Approximate values from a learned model for materials that may not exist (not calculations):

ordered Cs0.5Li0.5ReO4 (P-3m1) by ML-DD-RSH-CAM with spin-orbit coupling => estimated band gap Eg 8.50 eV
FeIrAsO6 (P-31c) by ML-DFT-r2SCAN => plasma frequency ωp 1.15 eV
Mg3Zn16CdTe5Se15 (I-4m2), neutral Mg vacancy, Mg-rich by ML-r²SCAN+rVV10 => formation energy 4.06 eV
interface of In0.4375Ga0.5625As0.4375Sb0.5625 with In0.0625Al0.4375Ga0.5As0.3125P0.6875, pseudomorphic on In0.375Al0.625As(001) by ML-HSE06 + SOC (remark: this method failed a lab check) => barrier height for electrons going from the first layer to the second layer 0.16 eV